Machine-learning estimates, not calculations

Compound & Functional & Remark & Work of separation [J/m²] \\
\hline
Fm-3m Pt(111) with a P6_3/mmc Ti2AlC(0001) overlayer & surrogate r2SCAN+rVV10 & - & 6.19 \\
I4/mcm AgAuF4(100) with a P6_3mc MoN(10-10) overlayer & surrogate r2SCAN+rVV10 & this method failed a lab check: work of separation & 3.32 \\
Pbam Ru5Si3(110) with a Pnma ZrGe(001) overlayer & surrogate r2SCAN+rVV10 & - & 3.62 \\
Fm-3m CaF2(110) with a Pm-3m ThTe(110) overlayer & surrogate r2SCAN+rVV10 & this method failed a lab check: work of separation & 1.14 \\
P-4m2 InGaSb2(100) [zincblende (110)] with a P6_3/mmc Cd(10-11) overlayer & surrogate r2SCAN+rVV10 & this method failed a lab check: work of separation & 0.99 \\
Al(001)/Ta-terminated Ta2AlC(0001) (211 MAX type) stack & surrogate r2SCAN+rVV10 & this method has passed no lab check, and failed one on pairs that react & 4.31 \\
P6/mmm YGa2(0001) with a Fd-3m NdMg2(111) overlayer & surrogate r2SCAN+rVV10 & - & 2.31 \\
Na(110) on WB(110) (α-MoB structure) & surrogate r2SCAN+rVV10 & this method has passed no lab check, and failed one on pairs that react & 1.49 \\
Fm-3m Au(100) with an I-42m V3S(110) overlayer & surrogate r2SCAN+rVV10 & - & 2.61 \\
Fm-3m LaH2(111) with a C2/m Ta2Te3(20-1) overlayer & surrogate r2SCAN+rVV10 & - & 1.13 \\
I4/mmm WSi2(101) with a P6/mmm NbAu2(11-20) overlayer & surrogate r2SCAN+rVV10 & - & 3.51 \\
I4/mcm Cr5B3(112) with a Fm-3m Au(110) overlayer & surrogate r2SCAN+rVV10 & - & 3.44 \\
P6_3/mmc Cd(10-10) with a Pmmn Cu3Sn(001) overlayer & surrogate r2SCAN+rVV10 & - & 1.51 \\
Pm-3m CoGa(110) on Cmcm HfGe2(021) & surrogate r2SCAN+rVV10 & - & 2.42 \\
Fm-3m Cs2PtCl6(111) with a P6_3/mmc LaSeF(0001) overlayer & surrogate r2SCAN+rVV10 & - & 0.35 \\
P-3m1 Co2AlSi2(0001) with a P2_1/m Ta2Se3(10-1) overlayer & surrogate r2SCAN+rVV10 & - & 0.57 \\